Estimates for ideal, clean interfaces

P21/m Ir4Si5(001) on Fm-3m Al(111) was studied in surrogate r²SCAN+rVV10, where its work per unit area to separate the interface into two free surfaces equals 2.7 J m-2.

P213 CoSi(110) on I-42d CuAlS2(110) was studied in surrogate r²SCAN+rVV10 (remark: this method failed a lab check: work of separation), where its work per unit area to separate the interface into two free surfaces equals 1.1 J m-2.

the DyH2(110)/MgH2(110) interface was studied in surrogate r²SCAN+rVV10 (remark: this method failed a lab check: work of separation), where its work per unit area to separate the interface into two free surfaces equals 1 J m-2.

Within surrogate r²SCAN+rVV10, the Mo3Si(111)/LaOS(110) interface (remark: this method failed a lab check: work of separation) is found to have a work per unit area to separate the interface into two free surfaces of 2.1 J m-2.